Rough figures, taken from calculations and perturbed at random

{"compound": "polar orthorhombic HfO2", "system": "Si_Hf substitution paired with an extra, interstitial oxygen atom", "method": "approximate HSE06", "remark": "some electrons of Si_Hf–O_i(-4) may be the host's own", "reaction energy gain for Si_Hf(-2) + O_i(-2) → Si_Hf–O_i(-4) [eV]": 0.74}